Approximate values from a learned model for real and hypothetical materials (not calculations)

Q: What does ML-DFT (r2SCAN) give for the (1 0 0) facet of monoclinic Cu2CrO5 [C2/m] (from the bulk band edges)?
A: The valence band maximum below the vacuum level is 6.70 eV.

Q: What does ML-r2SCAN+rVV10 with HSE06 band edges give for Fm-3m LaH2(110) on C2/c YNbO4(010) (remark: this method failed a lab check)?
A: The n-SBH is 0.37 eV.